Machine-learning estimates, not calculations

According to surrogate r²SCAN+rVV10, P4/mmm CuAu(110) on F-43m ThNiSn(110) (remark: this method failed a lab check: work of separation) has a work of separation of 2.57 J/m². According to surrogate r²SCAN+rVV10, Pt(100) with a TiB2(10-11) overlayer has a work of separation of 5.04 J/m². According to surrogate r²SCAN+rVV10, CuAlS2(101) with an YCu5(10-10) overlayer (remark: this method failed a lab check: work of separation) has a work of separation of 1.7 J/m². According to surrogate r²SCAN+rVV10, CdP2(110) with a MgMoN2(0001) overlayer has a work of separation of 1.64 J/m². According to surrogate r²SCAN+rVV10, CaSO4(001) with a TiSb2(110) overlayer (remark: this method failed a lab check: work of separation) has a work of separation of 0.49 J/m². According to surrogate r²SCAN+rVV10, YGe3(010) with a Pb(100) overlayer has a work of separation of 1.49 J/m². According to surrogate r²SCAN+rVV10, Gd3BiO3(20-1) with a Si(110) overlayer has a work of separation of 2.26 J/m². According to surrogate r²SCAN+rVV10, NiO(100) with an Y2C3(100) overlayer (remark: this method failed a lab check: work of separation) has a work of separation of 1.31 J/m². According to surrogate r²SCAN+rVV10, P42/mnm IrO2(101) on P4/nmm LaSF(001) (remark: this method failed a lab check: work of separation) has a work of separation of 1.26 J/m². At the surrogate r²SCAN+rVV10 level, NbGa3(101) with a Rh2P(100) overlayer shows a work of separation of 4.32 J/m². According to surrogate r²SCAN+rVV10, Co2B(211) with a VP(10-10) overlayer has a work of separation of 3.54 J/m². At the surrogate r²SCAN+rVV10 level, Hf(0001) on B-ended MgB2(10−14) (aluminium diboride structure) (remark: this method has passed no lab check, and failed one on pairs that react) shows a work of separation of 3.52 J/m².